formula & space group & functional & DOS at the Fermi level (SOC included) [per eV per atom] \\
\hline
tetragonal Mg$_{4}$Pd$_{5}$Si$_{6}$ & I-42m & ML-DFT-r2SCAN & 0.296 \\